{"formula": "YPt3Si", "sg": "#107", "xc": "ML-r²SCAN", "remark": "without LO-TO splitting", "top optical phonon [cm⁻¹]": 453}
{"formula": "Rb2Co(BiO4)2·2H2O", "sg": "#2", "xc": "ML-r2SCAN+U", "remark": "without LO-TO splitting", "top optical phonon [cm⁻¹]": 3673}
{"formula": "Sc2In6Co3Se15", "sg": "#19", "xc": "ML-r2SCAN+rVV10", "remark": "without LO-TO splitting", "top optical phonon [cm⁻¹]": 282}
{"formula": "BiMgTi(PO4)3", "sg": "#161", "xc": "ML-r²SCAN", "remark": "without LO-TO splitting", "top optical phonon [cm⁻¹]": 1200}
{"formula": "BaGd2NiO5", "sg": "#71", "xc": "ML-HSE06", "remark": "without LO-TO splitting", "top optical phonon [cm⁻¹]": 738}
{"formula": "Y2Bi12SnRuO24", "sg": "R-3", "xc": "ML-r²SCAN", "remark": "without LO-TO splitting", "top optical phonon [cm⁻¹]": 637}
{"formula": "Er2O2(WO4)", "sg": "#15", "xc": "ML-r²SCAN", "remark": "without LO-TO splitting", "top optical phonon [cm⁻¹]": 914}
{"formula": "MgSn4P3IrRu3", "sg": "#148", "xc": "ML-r²SCAN", "remark": "without LO-TO splitting", "top optical phonon [cm⁻¹]": 381}
{"formula": "Na2Cd(SeO4)2·2H2O", "sg": "#14", "xc": "ML-r²SCAN", "remark": "without LO-TO splitting", "top optical phonon [cm⁻¹]": 3366}
{"formula": "InRuF7", "sg": "P21", "xc": "ML-r²SCAN", "remark": "without LO-TO splitting", "top optical phonon [cm⁻¹]": 675}
{"formula": "Rb2Bi2Hf3S10", "sg": "#12", "xc": "ML-HSEsol", "remark": "without LO-TO splitting", "top optical phonon [cm⁻¹]": 345}
{"formula": "CaY2Si2S8", "sg": "#9", "xc": "ML-r²SCAN", "remark": "without LO-TO splitting", "top optical phonon [cm⁻¹]": 572}
{"formula": "Hf3ZrZn2O2", "sg": "#186", "xc": "ML-r²SCAN", "remark": "without LO-TO splitting", "top optical phonon [cm⁻¹]": 495}
{"formula": "H5As4", "sg": "#87", "xc": "ML-r²SCAN", "remark": "without LO-TO splitting", "top optical phonon [cm⁻¹]": 2085}
{"formula": "Sr12Ca8Hf5Ti5O40", "sg": "Pnnn", "xc": "ML-r²SCAN", "remark": "without LO-TO splitting", "top optical phonon [cm⁻¹]": 827}
{"formula": "CuTeSeO", "sg": "#14", "xc": "ML-r2SCAN+rVV10", "remark": "without LO-TO splitting", "top optical phonon [cm⁻¹]": 608}
{"formula": "HgC12N6H8Cl2", "sg": "P-1", "xc": "ML-r2SCAN+rVV10", "remark": "without LO-TO splitting", "top optical phonon [cm⁻¹]": 3246}
{"formula": "Ag7Si", "sg": "Fm-3m", "xc": "ML-r²SCAN", "remark": "without LO-TO splitting", "top optical phonon [cm⁻¹]": 205}
{"formula": "FeTiSbO6", "sg": "#163", "xc": "ML-r2SCAN+U", "remark": "without LO-TO splitting", "top optical phonon [cm⁻¹]": 733}
{"formula": "Ba2LuNbO6", "sg": "P21/c", "xc": "ML-r²SCAN", "remark": "without LO-TO splitting", "top optical phonon [cm⁻¹]": 810}
{"formula": "HfCO4", "sg": "P1", "xc": "ML-r2SCAN+rVV10", "remark": "without LO-TO splitting", "top optical phonon [cm⁻¹]": 1546}
{"formula": "TaMnSbO6", "sg": "#163", "xc": "ML-r2SCAN+U", "remark": "without LO-TO splitting", "top optical phonon [cm⁻¹]": 747}
{"formula": "SrRuF5", "sg": "#15", "xc": "ML-r²SCAN", "remark": "without LO-TO splitting", "top optical phonon [cm⁻¹]": 589}
{"formula": "Mg3B2Si3O12", "sg": "#12", "xc": "ML-r²SCAN", "remark": "without LO-TO splitting", "top optical phonon [cm⁻¹]": 1193}